Machine-learning estimates, not calculations

4H-SiC, diffusion of C-site As via C vacancies, charge state -1
functional: ML-DFT (r2SCAN)
migration barrier: 4.12 eV

polar orthorhombic HfO2 [Pca21], Sr substituting for Hf next to Ca substituting for Hf (Sr_Hf–Ca_Hf)
functional: ML-hybrid DFT (HSE06)
binding energy E_b (positive = bound) for Ca_Hf^0 + Sr_Hf^0 → (Ca_Hf-Sr_Hf)^0: 0.94 eV